Surrogate-model predictions

compound  space group  case  method  kinetic barrier to long-range diffusion [eV]
HfO2  P21/c  substitutional C on the O sublattice diffusing with a O vacancy in the -2 charge state, monoclinic  surrogate r2SCAN  3.32